Values estimated by a neural network for materials that may not exist:

1. Ag6GaSn5 [Cmmm]: ML-r²SCAN formation energy per atom 0.1 eV per atom
2. P42/nmc HfO2(001) on Fm-3m SrF2(111): ML-r2SCAN+rVV10 with HSE06 band edges hole barrier from HfO₂ into SrF₂ 2.0 eV
3. Co₃CrV₂(061) [Cmmm]: ML-r²SCAN E_vac − E_F 4.4 eV
4. Cr₃Mn on an alumina substrate: ML-r²SCAN (remark: a learned potential made the glass; this method failed a lab check) effective gate work function φ_m,eff 4.1 eV
5. GePt₃Sc₂Ti₂ [Pmm2]: ML-r2SCAN+rVV10 incompressibility 155 GPa
6. GaRh₂Zn [P4/mmm]: ML-r²SCAN formation energy per atom -0.7 eV per atom
7. MgMo on a hafnium oxide substrate, with 4.5 O/nm² at the interface: ML-r²SCAN (remark: a learned potential made the glass) unrelaxed work of separation 3.1 J/m²
8. molybdenum(110)/sodium fluoride (110) interface: ML-r2SCAN+rVV10 (remark: this method failed a lab check) interfacial cleavage energy 0.7 J/m²